Rough figures, taken from calculations and perturbed at random.

Going by approximate PBE0, the pairing energy for Y_Al⁰ + V_N³⁺ → (Y_Al–V_N)³⁺ (positive = bound) for a complex of an Y-on-Al substitution and a vacancy on the N sublattice (YAl–VN) in wurtzite AlN should be 1.35 eV.
Approximate r²SCAN+rVV10 with HSE06 band edges | monolayer PtS₂ stacked on monolayer ZrSeS (remark: this method failed a lab check: barrier for holes) | valence band offset E_v(ZrSeS) − E_v(PtS₂) | about 1.04 eV
With the approximate PBE0 functional, the transition level ε(0/-) measured from the VBM for a C-on-N substitution (CN) in β-Si₃N₄ works out to 2.52 eV.
Method: approximate r²SCAN; property: pairing energy for Cl_O³⁺ + Hf_Zr⁰ → (Cl_O–Hf_Zr)³⁺ (positive = bound); structure: a complex of a Cl-on-O substitution and a Hf-on-Zr substitution (ClO–HfZr) in m-ZrO₂ (remark: Cl_O–Hf_Zr(+3) has rearranged away from the named sites; the host may rearrange around Cl_O–Hf_Zr(+3); the host may rearrange around Cl_O(+3)); value: about 0.2 eV.
At the approximate HSE06 + SOC level, the conduction band offset E_c(In₀.₄₃₇₅Ga₀.₅₆₂₅P) − E_c(In₀.₁₂₅Al₀.₈₇₅As) for Al₀.₈₇₅In₀.₁₂₅As/Ga₀.₅₆₂₅In₀.₄₃₇₅P grown on GaAs(001) is about 0.07 eV.
For diffusion of Al-site Zr via Al vacancies in fcc Al (Fm3̄m), the approximate r²SCAN E_form(vacancy) is about 1.16 eV.
For a complex of a P-on-Si substitution and an Y-on-Hf substitution (PSi–YHf) in hafnon (HfSiO₄) (remark: some electrons of P_Si–Y_Hf(-4) may be the host's own; P_Si–Y_Hf(-4) may not be converged), the approximate r²SCAN transition level ε(2-/4-) measured from the VBM is about 6.05 eV.
Modelling W in Mo at 900 K with approximate r²SCAN, one finds that the minimum segregation energy is about 0.23 eV.
The pairing energy for neutral defects (positive = bound) obtained with approximate HSE for a complex of an In-on-Zn substitution and a N-on-Se substitution (InZn–NSe) in zincblende ZnSe (F4̄3m) is about 3.12 eV.
Next is a complex of a La-on-Hf substitution and a vacancy on the O sublattice (LaHf–VO) in zircon-type HfSiO₄, where approximate HSE puts the metastable transition level ε(+/0) measured down from the CBM at 3.44 eV.
